* Li3Be3B8N6 (Cmme): ML-GGA-PBEsol bulk modulus B 162 GPa